Approximate values from a learned model for real and hypothetical materials

We ran ML-r²SCAN with HSE06's shift on melt-quenched amorphous Si–P–S (9 at.% Si, 3 at.% P and 88 at.% S) (remark: a learned potential made the glass; this method failed a lab check) and found that its predicted Tauc optical gap is 2.58 eV. When AlGaN2 (10-10) with a TiAl2 overlayer is calculated with ML-r²SCAN with HSE06 band edges (remark: this method failed a lab check), the n-type barrier height is 1.42 eV. We ran ML-HSE06 + SOC on Si0.75Ge0.25/Zn0.9375Mg0.0625Se on Si0.25Ge0.75(001) (remark: this method failed a lab check) and found that its band offset CBM(Zn0.9375Mg0.0625Se) − CBM(Si0.75Ge0.25) is 0.43 eV. We ran ML-RPBE on the (21-31) Cs2NaAg3P22 surface [R32] and found that its *OH adsorption energy ΔE from RPBE is 0.00 eV. When PdSc [Cmcm] is calculated with ML-DFT-r2SCAN, the predicted electronic band gap is 0.00 eV. We ran ML-DFT-r2SCAN on Zr6FeAl2 on CdSe(000-1) and found that its interfacial energy per unit area (γ_int) is -0.78 J m⁻². When ThPbNSeI [Pmmn] is calculated with ML-DFT-HSE06, the predicted electronic band gap is 2.27 eV. When SrPaTaFeO4F7 [P-1] is calculated with ML-DFT-r2SCAN, the high-frequency dielectric constant is 3.11. We ran ML-r²SCAN+rVV10 on Fd-3m Ge(100) on Fm-3m PbSe(100) (remark: this method failed a lab check) and found that its work of interfacial separation is 0.82 J m⁻². When amorphous Zr50Ta25Al17Y8 oxide is calculated with ML-r²SCAN with HSE06's shift (remark: a learned potential made the glass; this method failed a lab check), the predicted Tauc optical gap is 4.97 eV. We ran ML-G0W0 with spin-orbit coupling on CdZnSeS [Pca21] and found that its predicted electronic band gap is 2.46 eV. When Na2In2Ni2PoO9 [C2] is calculated with ML-r²SCAN+U+rVV10, the predicted electronic band gap is 1.14 eV.